Machine-learning estimates, not calculations

1. cubic LuRh2(111) grown on monoclinic TaAs2(20-1): ML-r2SCAN+rVV10 work per unit area to separate the interface into two free surfaces 2.97 J/m2
2. CoAl(110) on LiF(001) (rock salt structure): ML-r2SCAN+rVV10 (remark: this method failed a lab check: a work of adhesion's change between two substrates) reversible work per unit area to separate the interface into two free surfaces 0.34 J/m2
3. B2 YbIn(100) grown on CsCl-type HoRh(110): ML-r2SCAN+rVV10 work per unit area to separate the interface into two free surfaces 2.36 J/m2
4. marcasite-type NiSb2(101) grown on hexagonal La(0001): ML-r2SCAN+rVV10 work per unit area to separate the interface into two free surfaces 2.53 J/m2
5. P-6m2 NbN(10-10) on I-42d MgSiAs2(100): ML-r2SCAN+rVV10 (remark: this method failed a lab check: work of separation) work per unit area to separate the interface into two free surfaces 1.03 J/m2
6. fluorite-type DyH2(111) grown on cubic CoGa(110): ML-r2SCAN+rVV10 work per unit area to separate the interface into two free surfaces 2.17 J/m2
7. trigonal PtSe2(0001) grown on tetragonal Fe2B(211): ML-r2SCAN+rVV10 work per unit area to separate the interface into two free surfaces 1.38 J/m2
8. tetragonal AgAuF4(100) grown on tetragonal BaSrTi2O6(110) [perovskite (100)]: ML-r2SCAN+rVV10 work per unit area to separate the interface into two free surfaces 1.12 J/m2
9. D0a Cu3Al(021) grown on orthorhombic RuP2(010): ML-r2SCAN+rVV10 (remark: this method failed a lab check: work of separation) work per unit area to separate the interface into two free surfaces 2.43 J/m2
10. hexagonal close-packed Os(10-11) grown on cubic ThN(111): ML-r2SCAN+rVV10 work per unit area to separate the interface into two free surfaces 4.64 J/m2
11. body-centered cubic Mo(100) grown on tetragonal Hf3Si2(111): ML-r2SCAN+rVV10 work per unit area to separate the interface into two free surfaces 4.68 J/m2
12. hexagonal YB2(11-20) grown on tetragonal Pb2ZrTiO6(110) [perovskite (100)]: ML-r2SCAN+rVV10 (remark: this method failed a lab check: work of separation) work per unit area to separate the interface into two free surfaces 1.92 J/m2
13. Co2Si-type Ni2Ge(001) grown on cubic ZnSe2(110): ML-r2SCAN+rVV10 (remark: this method failed a lab check: work of separation) work per unit area to separate the interface into two free surfaces 2.03 J/m2
14. P42/mnm MoO2(001) on I-4 Zr3Te(100): ML-r2SCAN+rVV10 work per unit area to separate the interface into two free surfaces 2.93 J/m2
15. P213 RhSi(110) on P4/nmm LaOF(100): ML-r2SCAN+rVV10 (remark: this method failed a lab check: work of separation) work per unit area to separate the interface into two free surfaces 1.1 J/m2
16. I4/mcm V5Si3(101) on P63/mmc Pt2Si3(0001): ML-r2SCAN+rVV10 work per unit area to separate the interface into two free surfaces 3.89 J/m2
17. RuO2(101) with a Ti(0001) overlayer: ML-r2SCAN+rVV10 (remark: this method has passed no lab check, and failed one on pairs that react) reversible work per unit area to separate the interface into two free surfaces 7.08 J/m2
18. Pm-3m MgAu(100) on P3121 Te(10-10): ML-r2SCAN+rVV10 (remark: this method failed a lab check: work of separation) work per unit area to separate the interface into two free surfaces 1.71 J/m2
19. P4mm BaTiO3(210) on R-3m RbNdS2(10-14): ML-r2SCAN+rVV10 work per unit area to separate the interface into two free surfaces 1.36 J/m2
20. AlB2-type ThNi2(10-10) grown on hexagonal MgTe(10-10): ML-r2SCAN+rVV10 (remark: this method failed a lab check: work of separation) work per unit area to separate the interface into two free surfaces 1.58 J/m2
21. cubic HfB12(111) grown on tetragonal CoSn2(110): ML-r2SCAN+rVV10 work per unit area to separate the interface into two free surfaces 2.9 J/m2
22. hexagonal Sr(10-10) grown on cubic CoSi2(110): ML-r2SCAN+rVV10 work per unit area to separate the interface into two free surfaces 2.29 J/m2
23. hexagonal Mg(0001) grown on cubic CdSe(111)A: ML-r2SCAN+rVV10 (remark: this method failed a lab check: work of separation) work per unit area to separate the interface into two free surfaces 1.06 J/m2
24. Pm-3m Cu3Au(111) on Pm-3m LaZn(110): ML-r2SCAN+rVV10 work per unit area to separate the interface into two free surfaces 2.51 J/m2